Surrogate-model predictions

hexagonal boron nitride in P63/mmc, interstitial Pt diffusion, q = +2; ML-predicted r2SCAN; migration barrier: 0.54 eV